These calculated values have been blurred a little, so none is exact

According to approximate HSE06, substitutional Be on the Si sublattice paired with a Ti_Si substitution in 4H-SiC has a binding energy at E_F = the valence band's top of 0.19 eV.